Estimates from a network trained on simulations for real and hypothetical materials.

When amorphous Ge74La13Te13 oxide is calculated with ML-r²SCAN with HSE06's shift (remark: a learned potential made the glass; this method failed a lab check), the estimated Tauc gap is 4.48 eV.
When a film of Mo2B on BeTe (001) is calculated with ML-r²SCAN with HSE06 band edges (remark: this method failed a lab check), the electron barrier is 2.10 eV.
When amorphous Sc15Ge5S49Se31 is calculated with ML-r²SCAN+D3 (remark: a learned potential made the glass), the estimated gap without tail states is 1.72 eV.
When P6_3/mmc WSe2 (0001) on a Pm-3m CsAu (110) substrate is calculated with ML-r²SCAN+rVV10 with HSE06 band edges, the valence offset (film less substrate) is -1.21 eV.